Machine-learning estimates, not calculations

At the surrogate HSE06 level, Ga(As)–Fᵢ in GaAs (remark: shallow levels aren't counted) shows an acceptor ionization energy (-/0) of 0.39 eV.
At the ML-estimated HSE06 level, Va(O)–Siᵢ in sinoite (Si₂N₂O) shows an E_b (E_F = E_v + E_g/2, > 0 is attractive) of 2.51 eV.
At the ML-predicted r2SCAN level, In migration by the interstitial mechanism in Cu2O (Pn-3m) (cuprite, charge +3) shows a migration barrier of 0.59 eV.
According to ML-r2SCAN, Fe migration by the interstitial mechanism in GeO2 (P42/mnm) (rutile, charge +2) has a migration barrier of 1.12 eV.